Estimates, from a fitted model

For each compound: ML-estimated lattice thermal conductivity [W/(m K)]; ML-estimated bulk modulus [gigapascals]
Cu0.0075Sb0.0025Bi2Te2Se | 0.9, 39.1
R3 Mn2Ge3Se3 | 2.0, 47.4
Ba0.92Fe1.08Os2.92Sb12.04 | 1.8, 101
Al7O10 | 29, 253
MgHfRu2Ga2 | 4.7, 149
YCd3As3 | 1.8, 58
Ag9Mn3Sm2P7 | 1.3, 89
CrDyS | 8, 88
Al0.7In0.3CuTe2 | 4.0, 49.5
Mg2Sr5Sb6 | 1.1, 38.5
Bi2TeAg0.008Se2Cu0.002 | 0.8, 41.5
Ni0.0081Ta0.8019CoSb | 2.9, 152
Na4Zr3Se14 | 1.4, 30.8
SiSO | 8, 24.1
ScSiRh | 9, 156
LuTi4Te8 | 1.8, 47.2
Mn11VDy | 9, 111
SrB0.4C1.6 | 5.8, 66
AlZr2P2 | 10, 129
Ca0.49Eu0.49Fe4Sb12.08 | 1.4, 86
Sr3BSb3 | 1.3, 33.6
I-42d Ga2InCu | 1.8, 69
ordered Sr0.5Ca0.5ZnSi | 3.5, 55
LaSbN | 3.0, 63
V2KBS7 | 1.5, 19.5
Bi2Cd2Eu | 1.3, 36.7
Ta0.81CoSb0.8S0.2 | 2.8, 149
CuZnP | 2.1, 92
Ce0.91Fe0.8Sb11.97Os3.2 | 1.6, 103
Ta0.81CoBi0.05Sb0.95 | 2.9, 151
Ta0.81CoAs0.1Sb0.9 | 2.9, 153
Im-3 Ga0.53Tl0.47Sb2Te | 0.73, 34.5